{"formula": "melt-quenched amorphous Hf₀.₈₂Ba₀.₁₈O₁.₈₂", "xc": "ML-r2SCAN with HSE06's shift", "remark": "a learned potential made the glass; this method failed a lab check", "predicted optical band gap (Tauc) [eV]": 5.52}
{"formula": "La12TiCo6Sn6Rh10", "sg": "R-3m", "xc": "ML-DFT-r2SCAN", "K_0 [GPa]": 91}